| Compound | Theory | VBO (film − the substrate) [eV] |
|---|---|---|
| P4/nmm PbClF(001) covered by P4̄m2 Ga₂AsP(112) [zincblende (110)] | ML-r2SCAN+rVV10 with HSE06 band edges | 2.78 |
| P4mm BaTiO3(100) on I4/mmm Ca4Sb2O(001) | ML-r2SCAN+rVV10 with HSE06 band edges | -3.47 |
| P-1 In4Sn3O12(01-1) on C2/m SrBi2O4(100) | ML-r2SCAN+rVV10 with HSE06 band edges | -1.21 |
| F-43m ZnS(110) on Pbam PbZrO3(100) | ML-r2SCAN+rVV10 with HSE06 band edges | -0.41 |